Estimates for ideal, clean interfaces

## Fm-3m Ag(100) on P21/c MoO2(10-1)
estimated r2SCAN+rVV10 results
ideal work of separation: 0.94 J m⁻²

## Ni(111)/HfIr₃(100) interface
estimated r2SCAN+rVV10 results
ideal work of separation: 5.09 J m⁻²

## HoHg(100)/Bi₂TeO₆(010) interface
estimated r2SCAN+rVV10 results
remark: this method failed a lab check: work of separation
ideal work of separation: 5.3 J m⁻²

## Cmc21 Zn2PN3(100) on P63mc GaN(10-10)
estimated r2SCAN+rVV10 results
ideal work of separation: 1.52 J m⁻²

## YSe(100)/ZrPtGe(101) interface
estimated r2SCAN+rVV10 results
ideal work of separation: 1.83 J m⁻²

## FeSn(101̄0)/TaN(101̄0) (P6̄2m) interface
estimated r2SCAN+rVV10 results
ideal work of separation: 2.9 J m⁻²

## CuPd(110) on top of C(001) (diamond structure)
estimated r2SCAN+rVV10 results
remark: this method failed its lab check
ideal work of separation: 3.25 J m⁻²

## Fm-3m ThSe(100) on Fd-3m MgCu2(100)
estimated r2SCAN+rVV10 results
ideal work of separation: 1.58 J m⁻²